Machine-learning estimates, not calculations

| crystal | symmetry | case | method | binding energy of the neutral pair [eV] |
|---|---|---|---|---|
| 4H-SiC | P63mc | Sr on Si's site next to interstitial C | estimated HSE06 | 3.03 |